To the reader: each result here is what a machine-learned model estimates the named functional would give, not a calculation or measurement. Some random noise has been added.

The ML-estimated DFT-r2SCAN prediction for the relaxed separation work of TiC(110) coated with Ba(110), with fluorine at a coverage of 2.50 ML at the boundary (remark: not checked against measurements) is about 1.3 J m⁻².
If you need the relaxed interfacial work of separation for Sn(100) on PdCoO2(01-12) with 7.7e14 fluorine atoms per square centimetre between them (remark: this method has passed no lab check, and failed one on pairs that react), ML-estimated r2SCAN+rVV10 gives 1.3 J m⁻².
If you need the work of separation for Pt3Sn(111) deposited over 6.0 atoms/nm² of aluminum on V-terminated VB2(0001) (remark: this method has passed no lab check, and failed one on pairs that react), ML-estimated r2SCAN+rVV10 gives 4.44 J m⁻².
In this work, the relaxed work of separation for Sc-terminated ScB2(0001) coated with Sn(100), with an amount of chlorine equivalent to 0.42 ML at the boundary (remark: not checked against measurements) at the ML-estimated DFT-r2SCAN level is about 0.7 J m⁻².
The relaxed film-substrate work of separation that ML-estimated DFT-r2SCAN assigns to In(101)/N-terminated tungsten carbide-type TaN(0001) with a sheet density of 7.5e14 fluorine atoms per cm² between film and substrate (remark: not checked against measurements) is 1.2 J m⁻².
Entry for the Bi(0001)/ThO2(111) interface after the addition of 11.5 atoms/nm² of titanium (remark: not checked against measurements): ML-estimated DFT-r2SCAN relaxed separation energy per unit area = about 0.71 J m⁻².
According to ML-estimated r2SCAN+rVV10, the work of separation after relaxation for the Ag(111)/ε-TaN-type TaN(10-11) interface with an amount of boron equivalent to 1.05 ML (remark: this method has passed no lab check, and failed one on pairs that react) equals about 1.3 J m⁻².
